Q: What does ML-DFT (r2SCAN) give for CuNdSe₃Sr (#39)?
A: The valence-band hole effective mass is 1.1 m_0.

Q: What does ML-r2SCAN+rVV10 give for the (130) surface of Fr₄GaO₄ (#82)?
A: The γ_surf is 0.3 J m-2.

Q: What does ML-r2SCAN+U give for CuO₂Rb₂ (#71)?
A: The bulk modulus K is 40 GPa.

Q: What does ML-r2SCAN+rVV10 give for the (211) surface of AgGaMg₂Se₄ (#121) (from the bulk band edges)?
A: The ionization energy is 6.3 eV.